Calculated results with some random noise added

approximate HSE06 predicts that the Sr–C complex (SrHf–CO) in monoclinic HfO₂ (remark: the host may rearrange around C_O–Sr_Hf(+1)) has a (2+/+) thermodynamic transition level above the valence band edge of 2.9 eV.